ML-r²SCAN shifted to the HSE06 gap gives YCd₃As₃ (Pnnm) a c-axis refractive index at 589 nm of 4.7. ML-r²SCAN+rVV10 shifted to the HSE06 gap gives TlBiTeSe (R-3m) a c-axis refractive index at 589 nm of 6.1. ML-r²SCAN+U shifted to the HSE06 gap predicts that Cs₂KCuF₆ (I4/mmm) has a c-axis refractive index at 589 nm of 1.6. ML-r²SCAN shifted to the HSE06 gap predicts that Ca₂InRuO₆ (C2/m) has a c-axis refractive index at 589 nm of 2.5. ML-r²SCAN+rVV10 shifted to the HSE06 gap predicts that Ba₃Al₂P₄ (Pnnm) has a c-axis refractive index at 589 nm of 3.3. ML-r²SCAN+rVV10 shifted to the HSE06 gap gives Ag₃Hg₂Br₇ (P-1) a c-axis refractive index at 589 nm of 2.4. ML-r²SCAN shifted to the HSE06 gap gives FrK₂PdF₅ (P4/mbm) a c-axis refractive index at 589 nm of 1.6. ML-r²SCAN+rVV10 shifted to the HSE06 gap predicts that FrNaCdSe₂ (I-4m2) has a c-axis refractive index at 589 nm of 2.4. ML-r²SCAN+rVV10 shifted to the HSE06 gap gives KTl₂AgBr₄ (Cmcm) a c-axis refractive index at 589 nm of 2.1. ML-r²SCAN shifted to the HSE06 gap gives Ca₇Hf(BO₃)₆ (P-1) a c-axis refractive index at 589 nm of 1.7. ML-r²SCAN shifted to the HSE06 gap predicts that K₆Ta₅AgO₁₅ (P-3m1) has a c-axis refractive index at 589 nm of 2.2. ML-r²SCAN+rVV10 shifted to the HSE06 gap predicts that KAuBr₂ (Cmcm) has a c-axis refractive index at 589 nm of 2.1. ML-r²SCAN+rVV10 shifted to the HSE06 gap gives K3Sb3PuS8 (R-3m) a c-axis refractive index at 589 nm of 2.6. ML-r²SCAN+rVV10 shifted to the HSE06 gap gives YBiOS₂ (P4/nmm) a c-axis refractive index at 589 nm of 3.2. ML-r²SCAN shifted to the HSE06 gap predicts that HgBe₄Te₅ (I-4m2) has a c-axis refractive index at 589 nm of 3.1. ML-r²SCAN+U shifted to the HSE06 gap gives TlSrUCl₆ (P-31c) a c-axis refractive index at 589 nm of 1.8. ML-r²SCAN shifted to the HSE06 gap gives K2SmNb5O15 (Pbam) a c-axis refractive index at 589 nm of 2.3. ML-r²SCAN+rVV10 shifted to the HSE06 gap predicts that Eu₇In₈FeBr₂₄ (Cmcm) has a c-axis refractive index at 589 nm of 2.1. ML-r²SCAN shifted to the HSE06 gap predicts that Cs₄Y₃PuS₈ (P2/m) has a c-axis refractive index at 589 nm of 2.1. ML-r²SCAN+rVV10 shifted to the HSE06 gap gives C₄H₃AuCl₂N₂ (P-3) a c-axis refractive index at 589 nm of 2.1. ML-r²SCAN+rVV10 shifted to the HSE06 gap predicts that SO₂F₂ (Fdd2) has a c-axis refractive index at 589 nm of 1.5. ML-r²SCAN shifted to the HSE06 gap gives HfP2S6 (P42/m) a c-axis refractive index at 589 nm of 2.7. ML-r²SCAN shifted to the HSE06 gap predicts that Sr₂ZnMoN₄ (Pmmn) has a c-axis refractive index at 589 nm of 2.6. ML-r²SCAN shifted to the HSE06 gap gives Sr₂CaMoN₄ (Pmmn) a c-axis refractive index at 589 nm of 2.4.